| Crystal | Theory | Remark | Young's modulus [GPa] |
|---|---|---|---|
| TaNb metallic glass (atomic ratio Ta:Nb = 87:13) | ML-r²SCAN | a learned potential made the glass; the modulus is about 15% above a fully relaxed glass's | 130 |
| amorphous Fe66La14Si13Hf7 oxide | ML-r2SCAN+rVV10 | a learned potential made the glass | 92 |
| a-InSiTe (atomic ratio In:Si:Te = 3:62:35) | ML-r2SCAN+rVV10 | a learned potential made the glass | 44.2 |
| a-Ge17.1Ga13.1Si5.3O64.5 | ML-r2SCAN+rVV10 | a learned potential made the glass | 63 |
| a-GaAsSbSe (atomic ratio Ga:As:Sb:Se = 3:38:8:51) | ML-r2SCAN+rVV10 | a learned potential made the glass | 17.9 |
| a-In30.8Sn6.6Mg1.6O61 | ML-r2SCAN+rVV10 | a learned potential made the glass | 112 |
| a-SiN:H (64 at.% Si, 32 at.% N and 4 at.% H, ρ = 2.984 g/cm³) | ML-r2SCAN+rVV10 | a learned potential made the glass | 202 |
| amorphous Ga61Se26S13 | ML-r2SCAN+rVV10 | a learned potential made the glass | 62 |
| a-SiB:H (75 at.% Si, 11 at.% B and 14 at.% H, ρ = 1.820 g/cm³) | ML-r2SCAN+rVV10 | a learned potential made the glass | 70 |
| a-AlSb (atomic ratio Al:Sb = 7:93) | ML-r2SCAN+rVV10 | a learned potential made the glass | 33.7 |
| a-SnSbTeS (atomic ratio Sn:Sb:Te:S = 22:3:39:36) | ML-r2SCAN+rVV10 | a learned potential made the glass | 22.6 |
| a-In22.1Sn9.5Ga6.5O61.9 | ML-r2SCAN+rVV10 | a learned potential made the glass | 115 |
| a-Ti22.6Zn5.8P5.8O65.7 | ML-r2SCAN+rVV10 | a learned potential made the glass | 98 |
| a-Al24.3Ti13.1O62.6 | ML-r2SCAN+rVV10 | a learned potential made the glass | 148 |
| a-TiAsPTe (atomic ratio Ti:As:P:Te = 5:13:71:11) | ML-r2SCAN+rVV10 | a learned potential made the glass | 34.7 |
| a-SrSbTe (atomic ratio Sr:Sb:Te = 40:34:26) | ML-r2SCAN+rVV10 | a learned potential made the glass | 32.3 |